BiOCl [P63mc] by ML-r2SCAN+rVV10 → Debye temperature 223 K
TaPt2Mg2 [C2/m] by ML-r2SCAN → Debye temperature 276 K
Sr2VAsO7 [R3] by ML-r2SCAN → Debye temperature 357 K
CaCdTe2O8 [Cmmm] by ML-r2SCAN+U → Debye temperature 454 K
KRbCuPSe4 [P-1] by ML-r2SCAN+rVV10 → Debye temperature 160 K
PtSnTe3 [P-1] by ML-r2SCAN+rVV10 → Debye temperature 145 K
Y3BiTeC2S [Cm] by ML-r2SCAN → Debye temperature 305 K
K4Mg2Nb9AgO20 [P4/mmm] by ML-r2SCAN → Debye temperature 618 K